Surrogate-model predictions

Task: estimate the surrogate r2SCAN result for substitutional N on the As sublattice diffusing with a As vacancy [-1] in AlAs (zinc-blende).
Answer: migration barrier 2.95 eV

Q: What does ML-predicted r2SCAN give for O atom at an interstitial site in charge state +2 in SiC (4H)?
A: The hopping barrier for long-range diffusion is 3.34 eV.

Task: estimate the ML-HSE06 result for interstitial vanadium diffusion in beryllia (P6_3mc, #186) (wurtzite, 2+ charge state).
Answer: migration barrier 1.97 eV

Q: What does ML-r2SCAN give for substitutional Ta on the Si sublattice diffusing with a Si vacancy in CoSi2 (fluorite-type)?
A: The migration barrier is 2.16 eV.

Q: What does surrogate r2SCAN give for mobile interstitial Cr carrying total charge 0 in germanium?
A: The kinetic barrier to long-range diffusion is 0.6 eV.

Task: estimate the ML-estimated r2SCAN result for interstitially diffusing Al with charge -1 in BN (zinc-blende).
Answer: migration enthalpy 2.55 eV

Q: What does ML-estimated r2SCAN give for vacancy-mediated La_B (V_B partner) [+3] in BAs (F-43m) (zinc-blende)?
A: The migration enthalpy is 3.91 eV.

Task: estimate the ML-r2SCAN result for interstitially diffusing Ga in the +3 charge state in zircon, ZrSiO4.
Answer: migration barrier 0.33 eV

Task: estimate the surrogate r2SCAN result for Cu(Ca) diffusing via V(Ca) [-1] in CaF2 (fluorite-type).
Answer: long-range migration barrier 1.96 eV

Task: estimate the ML-predicted r2SCAN result for Y substituting Zn and migrating via a Zn vacancy, q = -1 in ZnO (P63mc) (wurtzite).
Answer: kinetic barrier to long-range diffusion 1.28 eV

Task: estimate the estimated r2SCAN result for interstitially diffusing Ru in charge state +4 in Al2O3 (corundum).
Answer: migration barrier 4.62 eV

Q: What does ML-predicted r2SCAN give for interstitial N atoms with charge +3 in monoclinic HfO2?
A: The migration barrier is 1.9 eV.

Q: What does ML-HSE06 give for substitutional I on the O sublattice diffusing with a O vacancy carrying total charge +3 in bixbyite Y2O3?
A: The kinetic barrier to long-range diffusion is 2.29 eV.

Q: What does ML-predicted HSE06 give for Li hopping via vacancies in Ga2O3 (C2/m) (β-phase, on Ga's site, paired with a vacancy of Ga, charge -5)?
A: The long-range migration barrier is 1.7 eV.

Q: What does estimated r2SCAN give for Be substituting Zr and migrating via a Zr vacancy [-6] in tetragonal ZrO2?
A: The hopping barrier for long-range diffusion is 2.38 eV.

Task: estimate the ML-predicted r2SCAN result for diffusion of interstitial vanadium in bixbyite Sc2O3 (Ia-3, No. 206) (q=+1).
Answer: migration barrier 1.95 eV